Neural-network predictions for materials that may not exist (not calculations)

CdTe in P6422, cadmium–tellurium anti-site defect pair, charge: 0 / ML-r²SCAN+rVV10 / swap energy ΔE_swap for two nearby atoms: 3.16 eV
Mn2Al3 in P-3m1, aluminum–manganese anti-site defect pair, charge: 0 / ML-r²SCAN / swap energy ΔE_swap for two nearby atoms: 0.56 eV
ScCoSi in P4/nmm, silicon–cobalt anti-site defect pair, charge: 0 / ML-r²SCAN / swap energy ΔE_swap for two nearby atoms: 2.69 eV
RbCrAs6Se2S9 in P1, Cr and Rb on each other's sites, charge: 0 / ML-r²SCAN+rVV10 / swap energy ΔE_swap for two nearby atoms: 3.52 eV
YNi2Ge2 in I4/mmm, nickel–germanium anti-site defect pair, charge: 0 / ML-r²SCAN / swap energy ΔE_swap for two nearby atoms: 1.88 eV
Sr6NiZn in Amm2, strontium–zinc anti-site defect pair, charge: 0 / ML-r²SCAN / swap energy ΔE_swap for two nearby atoms: 1.34 eV
RbK3(NO3)4 in R32, nitrogen–rubidium anti-site defect pair, charge: 0 / ML-r²SCAN+U / swap energy ΔE_swap for two nearby atoms: 4.29 eV
CaCuF4 in I4/mcm, Ca and Cu on each other's sites, charge: 0 / ML-r²SCAN / swap energy ΔE_swap for two nearby atoms: 1.81 eV
ZnInAlO4 in Cmcm, Al and Zn on each other's sites, charge: 0 / ML-r²SCAN / swap energy ΔE_swap for two nearby atoms: 0.77 eV
Ca2P3O8 in C2/m, calcium–phosphorus anti-site defect pair, charge: 0 / ML-r²SCAN+U / swap energy ΔE_swap for two nearby atoms: 3.42 eV
BeThN2 in Cmcm, thorium–beryllium anti-site defect pair, charge: 0 / ML-r²SCAN / swap energy ΔE_swap for two nearby atoms: 5.06 eV
WPt9In2 in P4/mmm, indium–tungsten anti-site defect pair, charge: 0 / ML-r²SCAN / swap energy ΔE_swap for two nearby atoms: -0.10 eV